# Neural-network predictions for real and hypothetical materials

formula, space group, system, theory, remark, result
monoclinic Mn4GeSe2, "C2/m, No. 12", Se antisite on the Mn site (SeMn), ML-r2SCAN+rVV10 with HSE06 band edges, further charges may be stable, transition level above valence band (0/-1) 0.83 eV
Ba0.5Pb0.5HfO3/PbSnO3 on PrScO3(001), -, -, an ML model of a dielectric-dependent hybrid+SOC, this method failed a lab check, hole barrier from the first layer into the second 0.05 eV
LiO3, I4/mcm, -, ML-r2SCAN and HSE06, -, static permittivity 8.3
cubic nickel orthotitanate (Ni2TiO4), "Fd-3m, No. 227", -, ML-DFT (r2SCAN), -, mean linear thermal expansion at 300 K 5.9 ppm/K
melt-quenched amorphous C5Co83P12, -, -, ML-DFT (r2SCAN), a learned potential made the glass; the modulus is about 15% above a fully relaxed glass's, Young's modulus 158 GPa
tetragonal Be2CdTe2As2Se4, "P4, No. 75", temperature: 300, ML-r2SCAN+rVV10, -, mean lattice thermal conductivity with one isotope of each element at 300 K by the Boltzmann equation in r2SCAN 1.93 W/(m K)
monoclinic C14H24O2, "P21, No. 4", -, ML-r2SCAN+rVV10, -, predicted band gap 5.03 eV
amorphous Nb0.7Al0.3O2.2 in contact with AlGaAs2, -, -, ML-r2SCAN with hybrid band edges, a learned potential made the glass; this method failed a lab check, electron barrier 0.07 eV